A fitted model's guesses for real and hypothetical materials (not first-principles results)

With ML-r2SCAN, we obtain for a (41-50) slab of CaLa2Pt4 (R-3) a work function of 3.06 eV.
With an ML model of a dielectric-dependent hybrid+SOC, we obtain for the PbTiO3/AgTaO3 heterojunction, strained to LSAT (001) (remark: this method failed a lab check) an electron barrier from the first layer into the second of 0.32 eV.
With ML-r²SCAN+rVV10, we obtain for Rb2LiScBr6 (Fm-3m) a hole mass of 1.40 m_e.
With an ML model of a dielectric-dependent hybrid+SOC, we obtain for SrSn0.25Ti0.75O3/Sr0.5Pb0.5Hf0.5Ti0.5O3 on BaZr0.5Sn0.5O3(001) (remark: this method failed a lab check) an electron barrier from the first layer into the second of 0.63 eV.
With ML-r²SCAN on a learned potential's paths, we obtain for Mg migration by the vacancy mechanism in MgSbGe (P63/mmc) (path: the easiest) a migration barrier of 0.63 eV.
With ML-r2SCAN, we obtain for amorphous Al36Ta34Si30 oxynitride with 8% N (remark: a learned potential made the glass) a formation energy of -2.81 eV/atom.
With ML-HSE06+SOC, we obtain for the Zn0.5Cd0.25Mg0.25S0.6875Se0.3125/Hg0.25Zn0.5Cd0.25S heterojunction, strained to ZnSe (001) (remark: this method failed a lab check) a hole barrier from the first layer into the second of -0.12 eV.
Calculations on ScHfCu6 (Pmm2) with ML-r2SCAN yield a plasma frequency of 4.26 eV.
With ML-r2SCAN, we obtain for Li2Ca2(CO3)3 (Amm2) a shear modulus of 37.8 GPa.
With ML-r²SCAN+rVV10, we obtain for R-3m NaSmO2(10-14) on P63/mmc Ru(0001) (remark: this method failed a lab check) a work of separation of 1.37 J/m².
With ML-BEEF-vdW, on RPBE's structures, we obtain for a (010) slab of GeTi3Te (Pmn2_1) an adsorption energy of CO by BEEF-vdW of -2.26 eV.
With ML-r²SCAN+rVV10 with HSE06 band edges, we obtain for I41/a CaZnF4(112) on Cmcm TlI(010) a valence offset (film less substrate) of -4.64 eV.
Calculations on Ba5AgAu4 (Ia-3) with ML-r2SCAN yield a plasma frequency of 3.43 eV.
With ML-r²SCAN+rVV10, we obtain for a (001) slab of PdV2Se6 (C2/m) a surface energy of 0.21 J/m2.
Calculations on NbP(001) (I4_1md)/CuBS2(101) (I-42d) with ML-r²SCAN+rVV10 (remark: this method failed a lab check) yield a work of separation of 2.62 J/m².
With ML-r2SCAN, we obtain for a (101) slab of HfScC (P4/nmm) a work function of 3.49 eV.
Calculations on the Co2FeAl(100) (Fm-3m)/Hf2N2S(01-11) (P-3m1) interface with ML-r²SCAN+rVV10 with HSE06 band edges (remark: this method failed a lab check) yield an electron barrier of 0.37 eV.
With ML-r2SCAN, we obtain for a ZrN contact on AlGaN2(10-10) an interface energy of 0.60 J/m².
Calculations on a V3Pd contact on CdS(0001) with ML-r2SCAN yield an interface energy of 0.12 J/m².
With ML-r²SCAN+rVV10 with HSE06 band edges, we obtain for P on S's site in PbS (Fm-3m) (in the growth that favours it most) (remark: further charges may be stable) a formation energy with Fermi level in mid gap of 0.35 eV.
Calculations on a (010) slab of KC8BrClF8 (P2/c) (from the bulk band edges) with ML-r²SCAN+rVV10 yield an ionization energy of 6.29 eV.
With ML-r2SCAN, we obtain for Sr2ZnF6 (Cmce) a shear modulus of 31.2 GPa.
With ML-r²SCAN+rVV10 with HSE06 band edges, we obtain for Pm-3m TbZn(110) on R-3m Bi4Te3(10-14) (remark: this method failed a lab check; 4f levels left out) an electron barrier of -0.03 eV.
With ML-HSE06, we obtain for H on O's site in NaLi3SiO4 (I41/a) (remark: further charges may be stable) a transition level above valence band (+1/0) of 4.40 eV.